Estimates from a network trained on simulations for possibly hypothetical materials (not first-principles results):

* Fe2S2Ir [P4/nmm]: ML-r²SCAN atomisation energy per atom 4.79 eV per atom
* CoH3Si4 [Pm]: ML-r²SCAN atomisation energy per atom 3.74 eV per atom
* TiGe2Si9N16 [Pm]: ML-r²SCAN atomisation energy per atom 5.80 eV per atom
* P12H20O4 [P2_1]: ML-r²SCAN+rVV10 atomisation energy per atom 3.21 eV per atom
* Cs6RaCl8 [Fm-3m]: ML-r²SCAN+rVV10 atomisation energy per atom 3.53 eV per atom
* Ag2TlSb [I-42m]: ML-r²SCAN atomisation energy per atom 2.57 eV per atom
* Rb2HfThAg2Te6 [I-4m2]: ML-r²SCAN atomisation energy per atom 3.77 eV per atom
* Ba2InGe [P4/mmm]: ML-r²SCAN atomisation energy per atom 3.13 eV per atom
* MnGaCuSiPt7 [P-62m]: ML-r²SCAN atomisation energy per atom 5.49 eV per atom
* Cu3Ni3Sb4 [Fddd]: ML-r²SCAN atomisation energy per atom 3.61 eV per atom
* Zr3MnNi2 [P4/mmm]: ML-r²SCAN atomisation energy per atom 5.16 eV per atom
* K2GaPd2 [Imm2]: ML-r²SCAN+rVV10 atomisation energy per atom 3.01 eV per atom